Estimates for ideal, clean interfaces

SrNb4O6 (001) (P4/mmm) on a PtS2 (0001) (P-3m1) substrate | ML-predicted r²SCAN+rVV10 (remark: this method failed a lab check: work of separation) | ideal work of separation (W_sep): 1.35 J m⁻²
MoO2 (100) (P42/mnm) on a PbS (111) (Fm-3m) substrate | ML-predicted r²SCAN+rVV10 (remark: this method failed a lab check: work of separation) | ideal work of separation (W_sep): 0.46 J m⁻²
Pbcn W2C(010) on P63/mcm Nb5N6(10-12) | ML-predicted r²SCAN+rVV10 | ideal work of separation (W_sep): 3.5 J m⁻²
I4/m Nb5Se4(110) on P6/mmm MgB2(10-11) | ML-predicted r²SCAN+rVV10 | ideal work of separation (W_sep): 1.48 J m⁻²
Pt3Si (110) (C2/m) on a SrMg2Bi2 (0001) (P-3m1) substrate | ML-predicted r²SCAN+rVV10 (remark: this method failed a lab check: work of separation) | ideal work of separation (W_sep): 1.89 J m⁻²
Pm-3m SrTl(111) on P-31c Ti3O(0001) | ML-predicted r²SCAN+rVV10 | ideal work of separation (W_sep): 2.42 J m⁻²
I4/mmm In(110) on P63/mmc Tm(0001) | ML-predicted r²SCAN+rVV10 | ideal work of separation (W_sep): 2.42 J m⁻²
Fm-3m NiSi2(110) on Pm-3m TmIn3(110) | ML-predicted r²SCAN+rVV10 | ideal work of separation (W_sep): 1.9 J m⁻²